Predictions of a model fitted to DFT for known or invented materials (not simulated directly).

Compound, Theory, Remark, DC dielectric constant
non-crystalline 40.9La2O3-24.3Y2O3-26.1MgO-8.7In2O3 (mol%), ML-r2SCAN, a learned potential made the glass, 21.4
non-crystalline 49.6Al2O3-17.1Nb2O5-29.1HfO2-4.3Sc2O3 (mol%), ML-r2SCAN, a learned potential made the glass, 13.9
amorphous Ti52Mg22Ge18Ta8 oxide, ML-r2SCAN, a learned potential made the glass, 18.6
non-crystalline Sb9Ge10S81, ML-r2SCAN, a learned potential made the glass, 7.24
amorphous As55Te28W17 oxide, ML-r2SCAN, a learned potential made the glass, 15.0
non-crystalline Si0.72B0.18Ba0.1O1.479N0.221, ML-r2SCAN, a learned potential made the glass, 5.51
amorphous Sn39Se25Al20Ga16 oxide, ML-r2SCAN, a learned potential made the glass, 11.4
non-crystalline Hf0.47Nb0.39Si0.14O1.052N0.762, ML-r2SCAN, a learned potential made the glass, 23.2
non-crystalline 48.1HfO2-44.9CaO-7Y2O3 (mol%), ML-r2SCAN, a learned potential made the glass, 16.3
non-crystalline 82.7HfO2-12.6TiO2-4.7Al2O3 (mol%), ML-r2SCAN, a learned potential made the glass, 19.2
non-crystalline P0.64Zr0.23B0.13O1.477N0.519, ML-r2SCAN, a learned potential made the glass, 8.1
amorphous Nb57Ba43 oxide, ML-r2SCAN, a learned potential made the glass, 15.6